Machine-learning estimates, not calculations

Formula & Theory & Remark & Result \\
\hline
cubic Mg₂Si(111) with an orthorhombic Ag₃AsS₄(010) overlayer & ML-r2SCAN+rVV10 & - & work per unit area to separate the interface into two free surfaces 1.2 J/m2 \\
monoclinic Ga₄GeO₈(20-1) with a tetragonal ZrH₂(101) overlayer & ML-r2SCAN+rVV10 & this method failed a lab check: work of separation & work per unit area to separate the interface into two free surfaces 1.13 J/m2 \\
hexagonal LaZn₅(0001) with a cubic Li(110) overlayer & ML-r2SCAN+rVV10 & - & work per unit area to separate the interface into two free surfaces 2.1 J/m2 \\
tetragonal BaHI(001) with an orthorhombic CrB(010) overlayer & ML-r2SCAN+rVV10 & this method failed a lab check: work of separation & work per unit area to separate the interface into two free surfaces 0.73 J/m2 \\
monoclinic TaON(11-1) with a tetragonal Hf₂Si(001) overlayer & ML-r2SCAN+rVV10 & this method failed a lab check: work of separation & work per unit area to separate the interface into two free surfaces 3.43 J/m2 \\
cubic ZnS(110) with a cubic Ag₂MoO₄(110) overlayer & ML-r2SCAN+rVV10 & - & work per unit area to separate the interface into two free surfaces 0.87 J/m2 \\
orthorhombic La₂TiO₅(100) with an orthorhombic NaMgF₃(010) overlayer & ML-r2SCAN+rVV10 & - & work per unit area to separate the interface into two free surfaces 1.35 J/m2 \\
cubic AlAs(110) with a cubic PbTe(110) overlayer & ML-r2SCAN+rVV10 & - & work per unit area to separate the interface into two free surfaces 0.47 J/m2 \\
orthorhombic Bi₂Al₄O₉(010) with an orthorhombic LaRhO₃(100) overlayer & ML-r2SCAN+rVV10 & - & work per unit area to separate the interface into two free surfaces 0.79 J/m2 \\
orthorhombic NiGe(101) with a cubic ZrMo₂(110) overlayer & ML-r2SCAN+rVV10 & - & work per unit area to separate the interface into two free surfaces 4.15 J/m2 \\
Pd(001) on Ti-ended Ti3SiC2(0001) (312 MAX structure) & ML-r2SCAN+rVV10 & this method has passed no lab check, and failed one on pairs that react & reversible work per unit area to separate the interface into two free surfaces 5.82 J/m2 \\
orthorhombic Ir₂Si(010) with a cubic CoSi₂(110) overlayer & ML-r2SCAN+rVV10 & - & work per unit area to separate the interface into two free surfaces 4.43 J/m2 \\